These calculated values have been blurred a little, so none is exact.

What does approximate r2SCAN give for the migration barrier (along [0 0 1]) of hydrogen hopping between interstitial positions in rutile GeO2 (P4_2/mnm, +1 charge state)? 0.22 eV.
[approximate r2SCAN] The solute-vacancy binding energy (positive if they attract) for vacancy-assisted diffusion of substitutional tin on platinum sites in Pt is 0.17 eV.
What does approximate r2SCAN give for the partition energy (inside Si0.75Ge0.25 less inside Si) of Se in place of Ge or Si at the interface of Si0.75Ge0.25 on Si(001) (1.69×10¹⁴ per cm²) (remark: the alloy is an ordered stand-in)? -0.1 eV.
The entry for interstitial Li at the Ge/Si(001) interface (1.69×10¹⁴ atoms/cm²) records the approximate HSE06 partition energy (inside Ge less inside Si) as about 0.1 eV.
Approximate PBE0 transition level above valence band (+2/+1) for lanthanum substituting for zirconium next to a vacancy on the oxygen sublattice (La_Zr–V_O) in HfZrO4 (Pc, alloy in an ordered configuration): 0.89 eV.
Density functional theory with approximate r2SCAN puts the upper bound on the migration barrier (in all three dimensions) for O migration by the vacancy mechanism in GaN (P63mc, wurtzite, on N's site, paired with a vacancy of N, charge +2) (remark: The guest and the vacancy have formal charges of one sign, so they may repel, and be kept together only by the definition) at 4.57 eV.
In the approximate r2SCAN description of beryllium hopping between interstitial positions in zincblende BAs (F-43m, +2 charge state), the migration barrier (in all three dimensions) is about 0.77 eV.
With the approximate r2SCAN with HSE06 band edges functional, the electron barrier for a rhodium germanide/InGaP2(001) Schottky junction (remark: this method failed a lab check: a barrier's change between two contacts on one III–V crystal; this method failed a lab check: a barrier's change between two nitrides or other such compounds on Si or Ge) works out to about 1.0 eV.
The short answer is that the approximate HSE06 + SOC segregation energy from the bulk for Al for Si in plane 2 (site 2, with 1 Ti and 4 Si as neighbours) at a contact of amorphous Ti0.50Si0.50 on Si, sample 7 is about -0.92 eV.
